Estimates from a network trained on simulations for possibly hypothetical materials (not calculations)

InP(110) covered by CoF2(110)
functional: ML-r2SCAN+rVV10 with HSE06 band edges
valence offset (film less substrate): -1.71 eV